Neural-network predictions for known or invented materials (not calculations)

Q: What does ML-HSE06 give for Sr2SnB6O12 (R-3)?
A: The electronic permittivity is 2.9.

Q: What does ML-HSE06 give for monoclinic V2MgO2F8 (C2/m, no. 12)?
A: The electronic permittivity is 2.2.

Task: estimate the ML-r2SCAN result for orthorhombic CuLuSrSe2S (Cmcm, no. 63).
Answer: electronic permittivity 6.7

Q: What does ML-r2SCAN give for orthorhombic VAgCs2S4 (Fddd, no. 70)?
A: The electronic permittivity by r2SCAN is 4.1.

Q: What does ML-r2SCAN give for hexagonal La2Si3O9 (P63/m, no. 176)?
A: The electronic permittivity by r2SCAN is 3.0.

Task: estimate the ML-r2SCAN result for orthorhombic LuFrF4 (Pmma, no. 51).
Answer: electronic permittivity 2.3

Q: What does ML-HSE06 give for tetragonal ScCaS2F (P4/nmm, no. 129)?
A: The electronic permittivity is 5.3.

Task: estimate the ML-HSE06, on the structure from r2SCAN+U result for rhombohedral B4Rh4Se9O3 (R3c, no. 161).
Answer: electronic permittivity 9